Machine-learning estimates, not calculations

[ML-HSE06] β-Ga2O3 (C2/m), Cd on Ga's site next to a vacancy of Ga: binding energy (positive if they attract) (Cd_Ga(-1) + v_Ga(-1) → Cd_Ga–v_Ga(-2)) = -0.26 eV
[ML-predicted HSE06] wurtzite aluminium nitride (P63mc, #186), N-site Se adjacent to Al-site Sc: binding energy (positive if they attract) (Fermi level at the conduction band's bottom) = 0.47 eV
[ML-estimated HSE06] CuAu-type InGaAs2, In-site P adjacent to In-site Mg, atomically ordered alloy: binding energy (positive if they attract) (Fermi level at the conduction band's bottom) = 0.39 eV
[ML-predicted HSE06] rhombohedral lanthanum aluminum oxide (R-3c, #167), Al-site Sn adjacent to La-site C: binding energy (positive if they attract) (C_La(-5) + Sn_Al(0) → C_La–Sn_Al(-5)) = 1.54 eV
[ML-HSE06] 2H-tungsten(IV) selenide, W-site Ta adjacent to W-site Ta: binding energy (positive if they attract) (Fermi level at the valence band's top) = -0.15 eV
[surrogate r2SCAN] diamond-cubic germanium (Fd-3m, #227), V_Ge-mediated Ta_Ge diffusion, -1 charge state: migration barrier = 1.8 eV
[ML-predicted HSE06] argutite (germanium oxide), Mn interstitial adjacent to Ge-site La (remark: shallow levels aren't counted): transition level above valence band (0/-1) = 3.66 eV
[surrogate HSE06] ceria (CeO2) (Fm-3m), interstitial vanadium (V, which isn't a vacancy) next to interstitial vanadium (V, which isn't a vacancy): binding energy (positive if they attract) (vanadium_i(-1) + vanadium_i(0) → vanadium_i–vanadium_i(-1)) = 1.18 eV
[surrogate r2SCAN] rhombohedral lithium metatantalate (R3c, #161), V_O-mediated Se_O diffusion, +2 charge state: migration barrier = 2.35 eV
[estimated HSE06] zinc-blende ZnSe (F-43m), N on Se's site next to P on Se's site: binding energy (positive if they attract) (N_Se(-1) + P_Se(+1) → N_Se–P_Se(0)) = 0.92 eV
[ML-estimated r2SCAN] ZnTe (F-43m), C migration by the vacancy mechanism, zinc-blende, on Zn's site, paired with a vacancy of Zn, charge -2: migration barrier = 2.33 eV
[ML-estimated HSE06] rutile tin(IV) oxide (P42/mnm, #136), Cd_i migration, +2 charge state: migration barrier = 0.25 eV
[ML-estimated HSE06] ferroelectric orthorhombic hafnium dioxide, O-site N adjacent to Hf-site Lu (remark: shallow levels aren't counted): transition level above valence band (-1/-2) = 2.2 eV
[ML-estimated HSE06] cuprite dicopper oxide, Cu-site vacancy adjacent to O-site C (remark: shallow levels aren't counted): transition level above valence band (0/-1) = 1.02 eV
[surrogate HSE06] c-indium sesquioxide, O-site P adjacent to In-site Ca: binding energy (positive if they attract) (Fermi level at the host's own trapped hole's level) = 1.81 eV
[ML-HSE06] 4H-carborundum (P63mc, #186), V_Si-mediated As_Si diffusion, neutral: migration barrier = 5.01 eV
[ML-estimated HSE06] InGaZnO4 (indium gallium zinc oxide) (P2/m, #10), Zn-site Sb adjacent to Ga-site Fe, atomically ordered alloy: binding energy (positive if they attract) (Fe_Ga(0) + Sb_Zn(+2) → Fe_Ga–Sb_Zn(+2)) = 0.4 eV
[ML-predicted HSE06] β-trisilicon tetranitride (P63/m, #176), O interstitial adjacent to Si-site Be: binding energy (positive if they attract) (Fermi level at the valence band's top) = 1.83 eV
[ML-estimated HSE06] MgO (Fm-3m), N on O's site next to interstitial vanadium (V, which isn't a vacancy) (remark: shallow levels aren't counted): transition level above valence band (+3/+2) = 0.61 eV
[ML-predicted HSE06] tungstenite (tungsten(IV) sulfide) (P63/mmc, #194), W-site Na adjacent to W-site Ga: binding energy (positive if they attract) (Ga_W(0) + Na_W(-1) + h⁺ → Ga_W–Na_W(0)) = 1.21 eV
[ML-predicted HSE06] alpha-quartz SiO2 (P3221), Hf on Si's site next to interstitial vanadium (V, which isn't a vacancy): binding energy (positive if they attract) (Fermi level at the conduction band's bottom) = 1.02 eV
[surrogate HSE06] HfSiO4 (hafnium(IV) silicate) (I41/amd, #141), O-site vacancy adjacent to a Hf-site vacancy: binding energy (positive if they attract) (v_Hf(0) + v_O(+2) → v_Hf–v_O(+2)) = 1.97 eV
[ML-estimated HSE06] elemental silicon-I, Cu interstitial adjacent to P at a substitutional site: binding energy (positive if they attract) (between neutral defects) = 0.45 eV
[ML-predicted HSE06] zinc-blende GaAs (F-43m), interstitial F next to interstitial Li: binding energy (positive if they attract) (between neutral defects) = 1.79 eV
[ML-predicted HSE06] cubic yttrium(III) oxide (Ia-3, #206), C interstitial adjacent to Y-site Ge (remark: shallow levels aren't counted): transition level above valence band (+3/+1) = 2.59 eV
[ML-predicted HSE06] 2H-MoS2 (P63/mmc), W on Mo's site next to interstitial Li: binding energy (positive if they attract) (Fermi level at the conduction band's bottom) = -0.13 eV
[ML-estimated HSE06] monoclinic zirconium oxide (P21/c, #14), Zr-site Mg adjacent to O-site Ga: binding energy (positive if they attract) (Ga_O(-1) + Mg_Zr(-2) → Ga_O–Mg_Zr(-3)) = 0.06 eV
[surrogate HSE06] HfZrO4 (hafnium zirconate) (Pc, #7), Zr-site Li adjacent to Zr-site Al, atomically ordered alloy: binding energy (positive if they attract) (Al_Zr(-1) + Li_Zr(-1) → Al_Zr–Li_Zr(-2)) = 0.85 eV
[ML-predicted HSE06] hexagonal lanthanum(III) oxide (P-3m1, #164), La-site Y adjacent to O-site C: binding energy (positive if they attract) (between neutral defects) = 0.38 eV
[ML-HSE06] romarchite (tin(II) oxide), Sn-site Na adjacent to Sn-site Lu: binding energy (positive if they attract) (Lu_Sn(-1) + Na_Sn(-1) → Lu_Sn–Na_Sn(-2)) = -0.22 eV
[surrogate HSE06] θ-aluminium oxide (C2/m, #12), Al-site Ti adjacent to O-site As: binding energy (positive if they attract) (As_O(0) + Ti_Al(+1) → As_O–Ti_Al(+1)) = 0.5 eV
[ML-predicted HSE06] cubic gallium(III) antimonide, H interstitial adjacent to Ga-site Li: binding energy (positive if they attract) (Fermi level at the conduction band's bottom) = 0.35 eV